In place of calculations or measurements, all entries below give a machine-learned model's estimate of what the named method would yield. Some random noise has been added.

Our estimated HSE06 estimate of the complex binding energy for neutral pair from neutral constituents (energy released on pairing) for the Feᵢ-Bi_W complex in 2H-tungsten(IV) selenide is 1.1 eV.
Applied to substitutional Ag on the Ca site paired with substitutional Cl on the F site in fluorite CaF2, estimated HSE06 gives the binding energy (positive if they attract) (between neutral defects) as 1.6 eV.
In the case of a carbon interstitial neighboring a vanadium substitutional on boron in zinc blende BN, the binding energy for neutral pair from neutral constituents (energy released on pairing) from estimated HSE06 is 3.5 eV.
In estimated HSE06, the binding energy (positive if they attract) (between neutral defects) associated with F on O's site next to interstitial Li in alpha-SnO (P4/nmm) is 0.57 eV.
We report the estimated HSE06 association energy for neutral defects (positive if bound) for a defect pair of an Al interstitial defect and a Ge atom occupying a B lattice site in cubic boron arsenide as about 0.10 eV.
The Eb (positive means attraction) for neutral defects that estimated HSE06 assigns to the In–Cl complex (InTi–ClO) in anatase TiO2 (I4_1/amd) is 3.97 eV.
The estimated HSE06 data give the binding energy E_b (positive means attraction) for neutral pair from neutral constituents for the Se–S complex (Se_O–Sᵢ) in wurtzite ZnO (No. 186) as -0.6 eV.
